Estimated by a model fitted to DFT

Within ML-estimated r2SCAN+rVV10, the Hf3Si2(111)/MgSiN2(120) interface (remark: this method failed a lab check: work of separation) is found to have an ideal work of separation of 2.34 J/m^2.
P-3m1 SrMg2Sb2(0001) on P-3m1 SnS2(0001) was studied in ML-estimated r2SCAN+rVV10, where its ideal work of separation equals 0.44 J/m^2.
Within ML-estimated r2SCAN+rVV10, KBr(001) with a K(110) overlayer (remark: this method failed a lab check: a work of adhesion's change between two substrates) is found to have an ideal work of separation of 0.19 J/m^2.
the TaAs2(20-1)/SiO2(001) (P41212) interface was studied in ML-estimated r2SCAN+rVV10 (remark: this method failed a lab check: work of separation), where its ideal work of separation equals 1.18 J/m^2.